# Properties predicted by machine learning (not first-principles results)

| Formula | Theory | Remark | Density [g/cm³] |
|---|---|---|---|
| a-Te₀.₇₈Sc₀.₂₂O₁.₈₉ | ML-r2SCAN+rVV10 | a learned potential made the glass | 5.17 |
| a-Ti₀.₈₆Bi₀.₁₄O₁.₉₃ | ML-r2SCAN+rVV10 | a learned potential made the glass | 4.82 |
| amorphous Sn79Mg14Ca7 oxide | ML-r2SCAN+rVV10 | a learned potential made the glass | 6.03 |
| amorphous W53B47 | ML-r2SCAN | a learned potential made the glass | 15.01 |
| amorphous Al₄₄B₁₂Co₇Fe₃₇ alloy | ML-r2SCAN | a learned potential made the glass | 5.13 |
| amorphous Ge58Si42 oxynitride with 44% N | ML-r2SCAN+rVV10 | a learned potential made the glass | 3.75 |
| a-Sc₀.₇₁La₀.₂₉O₁.₅ | ML-r2SCAN+rVV10 | a learned potential made the glass | 4.77 |
| amorphous P77Zn12W11 oxide | ML-r2SCAN+rVV10 | a learned potential made the glass | 3.22 |
| a-Y₀.₅₄W₀.₄₆O₂.₁₉ | ML-r2SCAN+rVV10 | a learned potential made the glass | 5.95 |
| amorphous Ti61Zr29Al10 oxide | ML-r2SCAN+rVV10 | a learned potential made the glass | 4.37 |
| amorphous 65SnO2–20SiO2–15GeO2 (mol%) | ML-r2SCAN+rVV10 | a learned potential made the glass | 5.33 |
| amorphous Ga5Se95 | ML-r2SCAN+rVV10 | a learned potential made the glass | 4.24 |
| a-Hf₀.₅₃Si₀.₄Al₀.₀₇O₁.₉₆₅ | ML-r2SCAN+rVV10 | a learned potential made the glass | 6.02 |
| amorphous Ni69P31 | ML-r2SCAN | a learned potential made the glass | 7.44 |
| amorphous Ni₃₆W₆₄ alloy | ML-r2SCAN | a learned potential made the glass | 16.27 |
| amorphous B44Si38Al18 oxynitride with 9% N | ML-r2SCAN+rVV10 | a learned potential made the glass | 2.17 |
| amorphous Si43Fe27Al18P12 oxide | ML-r2SCAN+rVV10 | a learned potential made the glass | 2.84 |
| a-Si₀.₃₃Hf₀.₂₅Zr₀.₂₄Lu₀.₁₈OxNy (N/(N+O) = 0.32) | ML-r2SCAN+rVV10 | a learned potential made the glass | 6.50 |
| amorphous Sb85Sr15 oxide | ML-r2SCAN+rVV10 | a learned potential made the glass | 5.54 |
| a-Hf₀.₇₇La₀.₁₇Al₀.₀₆OxNy (N/(N+O) = 0.36) | ML-r2SCAN+rVV10 | a learned potential made the glass | 8.87 |
| a-Bi₀.₅₁Nb₀.₄₉O₁.₉₉ | ML-r2SCAN+rVV10 | a learned potential made the glass | 6.59 |
| a-Se₆Si₁₇Te₇₇ | ML-r2SCAN+rVV10 | a learned potential made the glass | 4.98 |
| amorphous Ca₁₈Co₅₅W₂₇ alloy | ML-r2SCAN | a learned potential made the glass | 9.23 |
| a-Ge₁₀Se₇₂Te₁₈ | ML-r2SCAN+rVV10 | a learned potential made the glass | 4.55 |